Answer: the room-temperature ML-estimated highest zone-center phonon frequency of ZrZnN2 is 710 cm⁻¹.

Students should remember that rhombohedral LaCo0.65Ni0.35O3 (R-3c) has an ML-estimated highest Γ-point phonon frequency of 651 cm⁻¹.